Estimated by a model fitted to DFT

[surrogate r2SCAN+rVV10] WN(0001) (P-6m2)/BaPd(010) (Cmcm) stack: interfacial work of separation = 2.9 J/m²
[surrogate r2SCAN+rVV10] Fe(110) (Im-3m)/CaMg2As2(0001) (P-3m1) stack (remark: this method failed a lab check: work of separation): interfacial work of separation = 1.5 J/m²
[surrogate r2SCAN+rVV10] Im-3m W(100) on P4/mmm SrNb4O6(001): interfacial work of separation = 2.4 J/m²
[surrogate r2SCAN+rVV10] NbC(100) (Fm-3m)/Ni3Sn4(20-1) (C2/m) stack: interfacial work of separation = 1.7 J/m²
[surrogate r2SCAN+rVV10] SrNbO3(100) (Pnma)/YPt3(100) (Pm-3m) stack: interfacial work of separation = 3.4 J/m²
[surrogate r2SCAN+rVV10] FeCo(110) (Pm-3m)/YB2(11-20) (P6/mmm) stack: interfacial work of separation = 3 J/m²
[surrogate r2SCAN+rVV10] CoGa3(001) (P4_2/mnm)/CoSn(0001) (P6/mmm) stack: interfacial work of separation = 3.2 J/m²
[surrogate r2SCAN+rVV10] LuNiSb(100) (F-43m)/Ba2ZrO4(001) (I4/mmm) stack: interfacial work of separation = 1.4 J/m²